Surrogate-model predictions

| Crystal | Theory | Remark | Result |
|---|---|---|---|
| tin(100) on top of ruthenium(10-11) | ML-r2SCAN+rVV10 | - | separation work 3.4 J m-2 |
| P4/nmm BaZrN2(001) on Fd-3m ZnGa2O4(100) | ML-r2SCAN+rVV10 | - | separation work 1.9 J m-2 |
| YbIn(110) on top of Al6Ge5(10-11) | ML-r2SCAN+rVV10 | this method failed a lab check: work of separation | separation work 1.9 J m-2 |
| potassium(110)/Mg-terminated potassium magnesium fluoride (001) (cubic perovskite type) | ML-r2SCAN+rVV10 | this method failed a lab check: a work of adhesion's change between two substrates | ideal work of separation (W_sep) 0.3 J m-2 |
| P21/c BaO2H2(001) on R-3m CdCl2(0001) | ML-r2SCAN+rVV10 | - | separation work 0.3 J m-2 |
| niobium diarsenide (10-1) on top of Ti2GaN(0001) | ML-r2SCAN+rVV10 | - | separation work 3.4 J m-2 |
| diplatinum silicide (100) on top of copper dialuminide (101) | ML-r2SCAN+rVV10 | - | separation work 3.1 J m-2 |
| Ti3InN(110) on top of iron diselenide (010) | ML-r2SCAN+rVV10 | this method failed a lab check: work of separation | separation work 3.2 J m-2 |
| titanium ditelluride (0001) on top of RbNdS2(0001) | ML-r2SCAN+rVV10 | this method failed a lab check: work of separation | separation work 0.3 J m-2 |
| dinickel germanide (001) on top of tantalum disulfide (0001) | ML-r2SCAN+rVV10 | - | separation work 1.9 J m-2 |
| Fm-3m YSe(100) on P41212 SiO2(100) | ML-r2SCAN+rVV10 | this method failed a lab check: work of separation | separation work 2.5 J m-2 |
| niobium diarsenide (10-1) on top of TiGa3(101) | ML-r2SCAN+rVV10 | - | separation work 2.1 J m-2 |
| Zr5Ge3(10-10) on top of molybdenum(110) | ML-r2SCAN+rVV10 | - | separation work 4.6 J m-2 |
| lithium selenide (110) on top of tetragonal hafnium oxide (001) | ML-r2SCAN+rVV10 | - | separation work 0.8 J m-2 |
| Ti2InN(0001) on top of SrSn(111) | ML-r2SCAN+rVV10 | - | separation work 2.4 J m-2 |
| AuSn(10-10) on top of beryllium oxide (10-10) | ML-r2SCAN+rVV10 | this method failed a lab check: work of separation | separation work 0.6 J m-2 |